Neural-network predictions.

Ba2GeTe3 [C2/c]
functional: ML-r²SCAN and r²SCAN+rVV10
highest polar LO phonon frequency: 179 cm^-1

As1 Rb3 S4 [P-31m, #162]
functional: ML-r2SCAN
highest polar LO phonon frequency: 419 cm^-1

Al1 O7 Ta1 W1 [P2_13, #198]
functional: ML-r²SCAN+rVV10 and r²SCAN
highest polar LO phonon frequency: 1065 cm^-1

SbP3N6 [P-43m]
functional: ML-r2SCAN
highest polar LO phonon frequency: 1281 cm^-1

Cs1 Li1 O4 S1 [P2_1/c, #14]
functional: ML-r2SCAN
highest polar LO phonon frequency: 1214 cm^-1

C4 K2 N4 Pd1 S4 [P2_1/c, #14]
functional: ML-r²SCAN and HSE06
highest polar LO phonon frequency: 2276 cm^-1

Ca2GeO(PO4)2 [Cc]
functional: ML-r2SCAN
highest polar LO phonon frequency: 1210 cm^-1

As2 Ca2 Zn1 [Cmc2_1, #36]
functional: ML-r²SCAN and r²SCAN+rVV10
highest polar LO phonon frequency: 272 cm^-1

RaSr2VO5 [I4/mcm]
functional: ML-r²SCAN+U and HSE06
highest polar LO phonon frequency: 806 cm^-1

Cs1 Sc1 Se2 [R3m, #160]
functional: ML-r²SCAN+rVV10 and r²SCAN
highest polar LO phonon frequency: 281 cm^-1

Li1 Mn1 O2 Rb1 [C2/m, #12]
functional: ML-r²SCAN+U and HSE06
highest polar LO phonon frequency: 636 cm^-1

Mg7 O16 Si4 Zn1 [P-1, #2]
functional: ML-r²SCAN+U and HSE06
highest polar LO phonon frequency: 1103 cm^-1

Cd2 In1 Li1 S4 [I-42m, #121]
functional: ML-r2SCAN
highest polar LO phonon frequency: 390 cm^-1

Ag2 O2 Se2 Si1 Zn1 [C2, #5]
functional: ML-r²SCAN and r²SCAN+rVV10
highest polar LO phonon frequency: 927 cm^-1

As1 Ca2 O1 Sb1 Sr2 [I4mm, #107]
functional: ML-r²SCAN+rVV10 and r²SCAN
highest polar LO phonon frequency: 390 cm^-1

As1 Cd2 Li3 Si1 [P-4m2, #115]
functional: ML-r²SCAN and r²SCAN+rVV10
highest polar LO phonon frequency: 385 cm^-1

Cl4 Cs2 Zn1 [Pnma, #62]
functional: ML-r2SCAN
highest polar LO phonon frequency: 319 cm^-1

CaCuPb2O6 [P21/c]
functional: ML-r²SCAN and HSE06
highest polar LO phonon frequency: 616 cm^-1

B2 Be2 Ca1 O13 Ti3 Tl2 [Pmn2_1, #31]
functional: ML-r2SCAN
highest polar LO phonon frequency: 1318 cm^-1

Ba3 Br1 In1 Se4 [I4/mcm, #140]
functional: ML-r²SCAN and r²SCAN+rVV10
highest polar LO phonon frequency: 253 cm^-1

Li4 Na2 O6 U1 [P3m1, #156]
functional: ML-r2SCAN
highest polar LO phonon frequency: 760 cm^-1

H1 O3 P1 Sn1 [P2_1/c, #14]
functional: ML-r²SCAN+rVV10 and r²SCAN
highest polar LO phonon frequency: 2922 cm^-1

As3 Ba2 Hg1 P1 Sn2 [P2_1/m, #11]
functional: ML-r²SCAN+rVV10 and r²SCAN
highest polar LO phonon frequency: 329 cm^-1

Sr3Y2Ge3O12 garnet
functional: ML-r2SCAN
highest polar LO phonon frequency: 772 cm^-1